Estimates for ideal, clean interfaces

Crystal  Theory  Remark  Work of separation W_sep [J m⁻²]
film of cubic NbIr3(100) on cubic CdF2(111)  ML-estimated r²SCAN+rVV10  this method failed a lab check: work of separation  1.7
Im-3m Li(100) on Fd-3m HfMo2(110)  ML-estimated r²SCAN+rVV10  -  2.1
film of cubic Cu(110) on hexagonal Nb5N6(10-10)  ML-estimated r²SCAN+rVV10  -  3.1
film of cubic PbS(110) on orthorhombic LaYO3(001)  ML-estimated r²SCAN+rVV10  -  1.1